CuZr5Sr3N9(10-14) surface (R32) was studied in ML-r2SCAN, where its surface energy per unit area equals 1.15 J/m².

a-Ca77Zr14Y9 (at.%) was studied in ML-r2SCAN (remark: a learned potential made the glass), where its formation energy per atom (E_form) equals 0.14 eV per atom.

Within ML-r2SCAN+rVV10, B7PH15 (Pmm2) is found to have a hole effective mass mp* of 4.4 m₀.

NiTiBAs (P4/nmm) was studied in ML-r2SCAN, where its ωp equals 3.15 eV.

Within ML-r2SCAN, Nb6Mn3Zr2Hf4Ge3 (I4/m) is found to have a rigidity modulus of 63 GPa.

Within ML-r2SCAN+rVV10, melt-quenched amorphous (P2O5)0.66(In2O3)0.34 (remark: a learned potential made the glass) is found to have a density of 3.72 g/cm^3.

AlSbBr6 (Pbam) was studied in ML-r2SCAN+rVV10, where its estimated band gap Eg equals 3.25 eV.

Within ML-r2SCAN, a pair of Al_Ru and Ru_Al antisite defects in Ru2AgAl11Mg8 (C2/m) (charge: 0) is found to have an energy cost of swapping two nearby atoms of 1.13 eV.

Within ML-r2SCAN, IrCoVNb (Pmmm) is found to have an E_form of -0.34 eV per atom.

Within an ML model of a learned potential, melt-quenched amorphous (Al2O3)0.63(Y2O3)0.26(Ga2O3)0.11 is found to have a density of 3.75 g/cm^3.

In4Ti2SiN8 (C2/m) was studied in ML-r2SCAN, where its B0 equals 176 GPa.

the a-Ta0.8Nd0.2O2.3/GaN interface was studied in ML-r2SCAN with hybrid band edges (remark: a learned potential made the glass; this method failed a lab check; 4f levels left out), where its CBO (Ta0.8Nd0.2O2.3 − GaN) equals 1.47 eV.

H30C18S9N14 (P-1) was studied in ML-r2SCAN+rVV10, where its E_form equals -0.05 eV per atom.

K2ZrGe2O6 (C2/m) was studied in ML-r2SCAN (remark: without LO-TO splitting), where its top zone-centre optical mode equals 819 cm⁻¹.

amorphous Nb88Ta12 oxide was studied in ML-r2SCAN with HSE06's shift (remark: a learned potential made the glass; this method failed a lab check), where its estimated Tauc optical gap equals 4.16 eV.

a GaAs1−xSbx (x = 0.5)/In0.125Ga0.875As0.75P0.25 heterostructure grown on InP(001) was studied in ML-HSE06 + spin-orbit coupling (remark: this method failed a lab check), where its VBO (GaAs0.5Sb0.5 − In0.125Ga0.875As0.75P0.25) equals 0.28 eV.

Sc2Mg12Gd4C9Se3 (P4mm) was studied in ML-r2SCAN+rVV10, where its estimated band gap Eg equals 0.00 eV.

Within ML-r2SCAN+rVV10, Nb2Co3MoSe12 (Cm) is found to have a rigidity modulus of 24.2 GPa.

Within ML-HSE06 + spin-orbit coupling, In0.0625Al0.8125Ga0.125As/In0.3125Al0.6875As on InAs(110) (remark: this method failed a lab check) is found to have a CBO (In0.3125Al0.6875As − In0.0625Al0.8125Ga0.125As) of -0.08 eV.

WInN3(10-10) surface (R-3) (from the bulk band edges) was studied in ML-HSE06, where its ionization potential equals 5.94 eV.

MnMg2SbAsO8 (C2/m) was studied in ML-r2SCAN+U, with HSE06's ε∞, where its static relative permittivity equals 11.2.

Within ML-r2SCAN+rVV10, Ti7ZrBa8O24 (I4mm) is found to have a me* of 0.78 m₀.

Within ML-r2SCAN, double perovskite MoZnSr2O6 (I4/m) is found to have a me* of 2.04 m₀.

Within ML-HSE06 + spin-orbit coupling, a Si1−xGex (x = 0.5)/Si1−xGex (x = 0.59375) heterostructure grown on Ge(110) (remark: this method failed a lab check) is found to have a VBO (Si0.5Ge0.5 − Si0.40625Ge0.59375) of -0.05 eV.

AlCo3O6 (C2/m) (absolute temperature 300 K) was studied in ML-r2SCAN+U+rVV10, where its monoisotopic lattice thermal conductivity equals 58 W m⁻¹ K⁻¹.

Within ML-HSE06, SnNa (Fm-3m) is found to have an electronic contribution to the dielectric constant of 15.9.

Ga3Cu2Sr (Cmcm) was studied in ML-r2SCAN+rVV10, where its B0 equals 81 GPa.

ordered SnSe0.5S0.5 (P3m1) was studied in ML-r2SCAN, where its r2SCAN-calculated ε_inf equals 11.8.

Within ML-r2SCAN, SrZn4O (P-3m1) is found to have an E_form of -0.81 eV per atom.

a KNbO3/La0.5Y0.5Sc0.5In0.5O3 heterostructure grown on LaScO3(001) was studied in an ML model of a dielectric-dependent hybrid + spin-orbit coupling (remark: this method failed a lab check), where its CBO (La0.5Y0.5Sc0.5In0.5O3 − KNbO3) equals 3.29 eV.

P63/mmc Hf(10-10) on I-42d CdSnP2(110) was studied in ML-r2SCAN+rVV10 with HSE06 band edges (remark: this method failed a lab check), where its ΦBn equals 0.31 eV.

Within ML-r2SCAN, Pt9Cd7O27 (P-31m) is found to have a rigidity modulus of 51 GPa.